Estimates for ideal, clean interfaces

surrogate r2SCAN+rVV10 predicts that V(110) grown on CdAs₂(100) (remark: this method failed a lab check: work of separation) has a work of separation of 2.98 J/m².

surrogate r2SCAN+rVV10 gives P63/mmc NiAs(10-11) on I-42d CuInSe2(110) (remark: this method failed a lab check: work of separation) a work of separation of 1.29 J/m².

surrogate r2SCAN+rVV10 gives NbP(001) grown on monoclinic HfO₂(11-1) (remark: this method failed a lab check: work of separation) a work of separation of 2.31 J/m².

surrogate r2SCAN+rVV10 gives PdTe(10-10) grown on WB(001) a work of separation of 1.44 J/m².